Within ML-r²SCAN, a-Al2O3 with a crystalline NiWN2 metal gate (remark: a learned potential made the glass) is found to have a unrelaxed work of separation of 1.51 J/m².
Within ML-r²SCAN with HSE06's shift, HfAlOxNy glass (Hf:Al = 61:39, O:N = 94:6) (remark: a learned potential made the glass; this method failed a lab check) is found to have a predicted Tauc gap of 4.86 eV.
Within ML-r²SCAN, HfN on top of Cd2SeTe(001) is found to have an interface energy of 0.67 J/m².
Within ML-r²SCAN, Mg11Co2O14(2-21) in P-1 is found to have an ionization potential of 4.54 eV.
Within ML-r²SCAN, a neutral O vacancy in GaMo3AsO13 in I41/a (O-rich) is found to have a formation energy of 2.22 eV.
Within ML-r²SCAN+U and HSE06, Ca2CoNbO6 in P21/m is found to have a static dielectric constant of 53.2.
F-43m InP(100) on Fd-3m CoAl2O4(100) was studied in ML-r²SCAN+rVV10 with HSE06 band edges, where its valence offset (film less substrate) equals 1.34 eV.
amorphous Fe74Si15Nb11 oxide was studied in ML-r²SCAN with HSE06's shift (remark: a learned potential made the glass; this method failed a lab check), where its predicted Tauc gap equals 4.07 eV.
NiAl(110)/monolayer HfS2 was studied in ML-r²SCAN+rVV10, where its unrelaxed work of separation equals 0.57 J/m².
NbAu2 on top of InGaAs2(110) was studied in ML-r²SCAN, where its interface energy equals 0.99 J/m².
Within ML-HSE06 + spin-orbit coupling, the junction between In0.375Al0.1875Ga0.4375As0.5625Sb0.4375 and In0.5625Al0.0625Ga0.375As, pseudomorphic on GaSb(110) (remark: this method failed a lab check) is found to have a hole barrier from the first layer into the second of 0.19 eV.
Hf3GeC2 in P63/mmc was studied in ML-r²SCAN, where its predicted band gap equals 0.00 eV.
K2BiAsS4 in P1 was studied in ML-r²SCAN+rVV10, where its predicted band gap equals 1.90 eV.
YbZn3(100) in Pm-3m was studied in ML-r²SCAN, where its work function equals 3.84 eV.
Cu2TcAgAs2Cl4O6 in Imma was studied in ML-HSE06, where its electronic permittivity equals 3.97.
a-SiO2 with an IrSb metal gate was studied in ML-r²SCAN (remark: a learned potential made the glass; this method failed a lab check), where its effective work function equals 4.46 eV.